TaIn3SiSnPd14 (space group Cm) by ML-DFT-r2SCAN → formation energy from the elements -0.52 eV per atom
Ag2Au4Al (space group Cmmm) by ML-DFT-r2SCAN → formation energy from the elements -0.13 eV per atom
H12AuC13SI5N4 (space group P3) by ML-r2SCAN+rVV10 → formation energy from the elements 0.00 eV per atom
TiAgP (space group Cmcm) by ML-DFT-r2SCAN → formation energy from the elements -0.70 eV per atom